Task: estimate the ML-DFT (r2SCAN) result for TbCuSb2 (space group #129) (remark: 4f levels left out).
Answer: predicted energy band gap 0.00 eV